# Approximate values from a learned model for known or invented materials (not first-principles results)

ML-GW (G0W0@r2SCAN) gives BaCaMgSb₂ (Cmc2₁, No. 36) a predicted band gap of 1.33 eV.

ML-HSE predicts that Ba₃Sc₂IrO₉ (Immm, No. 71) has a predicted band gap of 1.59 eV.

ML-HSE predicts that Cu₁₅Ge₆Pd₂₀Au₄ (P6₃/mmc, No. 194) has a predicted band gap of 0.00 eV.

ML-HSEsol gives Ba2BeAs2 (Ibam) a predicted band gap of 1.04 eV.

ML-HSE gives C₁₂H₁₄N₂ (P2₁, No. 4) a predicted band gap of 4.64 eV.

ML-HSE predicts that PaBiC₂ (P3m1, No. 156) has a predicted band gap of 1.21 eV.

ML-HSE gives BaMgMnPd₂Pt (I4̄m2, No. 119) a predicted band gap of 0.00 eV.

ML-HSE gives AcMg₂MnH₈ (P3̄m1, No. 164) a predicted band gap of 2.41 eV.

ML-HSE gives Zn₆Ga₂Te₉ (P4̄n2, No. 118) a predicted band gap of 1.79 eV.

ML-HSE gives Na₂Li₆Sn₄PbSe₉ (R3̄, No. 148) a predicted band gap of 2.01 eV.

ML-DD-r2SCANH with spin-orbit coupling gives Rb₁₂GaGe₄NbSe₁₈ (Cm, No. 8) a predicted band gap of 3.04 eV.

ML-HSE gives Cu₄ZnO₅ (I4, No. 79) a predicted band gap of 2.87 eV.